Estimates, from a fitted model

# ML-estimated band gap [electron volts]; ML-estimated nanoindentation hardness [GPa]
FeP4Sn4 0.52, 3.92
Zn2MgSi3P6 2.12, 10.2
Ta2Nd2SCl2O14 4.55, 3.58
SiHg2S4 2.54, 1.56
LiRb3TiS4 3.00, 1.45
Sr0.9Al0.1O 5.51, 5.5
Be0.03Cd0.97SnAs2 0.29, 3.25
K0.03Au5.97AsS5F 1.48, 1.25
Nd6MgGe2Se14 1.87, 3.84
Sn0.95Ge0.05S [Pnma] 1.12, 0.74
Cd4Sb3As2 0.46, 1.88
Nb2ScNO5 2.52, 9.6
Nd(CuSe)3 1.09, 2.12
Te0.75W0.25O2 3.28, 4.31
Rb2PbI6 [Fm-3m] 1.62, 0.50
Al2SiO6Na2 6.28, 6.9